Ca2SnPF3 (P-3m1)
functional: ML-r²SCAN
bandgap pressure coefficient α_P: -21 meV/GPa

Au2ZnTa2 (I4/mmm)
functional: ML-r²SCAN
bare intraband plasma frequency ħω_p: 5.59 eV